{"formula": "O2SSb2 (010) surface", "sg": "Pnnm, #58", "case": "from the bulk band edges", "xc": "ML-hybrid DFT (HSE06)", "IP [eV]": 5.98}
{"formula": "orthorhombic InO4V (112) surface", "case": "from the bulk band edges", "xc": "ML-hybrid DFT (HSE06)", "IP [eV]": 9.09}
{"formula": "K3Mg3O19P5Th (001) surface", "sg": "P21/c, #14", "case": "from the bulk band edges", "xc": "ML-hybrid DFT (HSE06)", "IP [eV]": 7.83}
{"formula": "double perovskite LiO6ReSr2 (110) surface", "sg": "I4/m, #87", "case": "from the bulk band edges", "xc": "ML-DFT (r2SCAN)", "IP [eV]": 5.01}
{"formula": "Ag3MgSe7Y3 (111) surface", "sg": "Fmm2, #42", "case": "from the bulk band edges", "xc": "ML-DFT (r2SCAN)", "IP [eV]": 5.23}
{"formula": "Mg3MoO6 (10-11) surface", "sg": "R-3, #148", "case": "from the bulk band edges", "xc": "ML-hybrid DFT (HSE06)", "IP [eV]": 7.81}
{"formula": "Cd3(ErO3)2", "sg": "Pnnm", "case": "(001) surface, from the bulk band edges", "xc": "ML-hybrid DFT (HSE06)", "remark": "4f levels left out", "IP [eV]": 6.13}
{"formula": "Ac4Sb2Se9 (001) surface", "sg": "Pnma, #62", "case": "from the bulk band edges", "xc": "ML-hybrid DFT (HSE06)", "IP [eV]": 5.16}
{"formula": "Ba2InTe5Ti (100) surface", "sg": "Cmc21, #36", "case": "from the bulk band edges", "xc": "ML-r2SCAN+rVV10", "IP [eV]": 4.39}
{"formula": "CrO4Zn (111) surface", "sg": "P2/c, #13", "case": "from the bulk band edges", "xc": "ML-r2SCAN+U", "IP [eV]": 7.71}
{"formula": "N4P2Sn (010) surface", "sg": "Cmm2, #35", "case": "from the bulk band edges", "xc": "ML-hybrid DFT (HSE06)", "IP [eV]": 6.31}
{"formula": "Ba2F6OTi (11-1) surface", "sg": "C2/m, #12", "case": "from the bulk band edges", "xc": "ML-hybrid DFT (HSE06)", "IP [eV]": 8.23}
{"formula": "Rb2K3OsO6", "sg": "C2/m", "case": "(131) surface, from the bulk band edges", "xc": "ML-hybrid DFT (HSE06)", "IP [eV]": 3.36}
{"formula": "Ag2HgO4", "sg": "I41/amd", "case": "(001) surface, from the bulk band edges", "xc": "ML-DFT (r2SCAN)", "IP [eV]": 6.43}
{"formula": "SrSnS3", "sg": "Pnma", "case": "(100) surface, from the bulk band edges", "xc": "ML-r2SCAN+rVV10", "IP [eV]": 6.38}
{"formula": "Ag3P7Sn (100) surface", "sg": "P21/m, #11", "case": "from the bulk band edges", "xc": "ML-hybrid DFT (HSE06)", "IP [eV]": 4.95}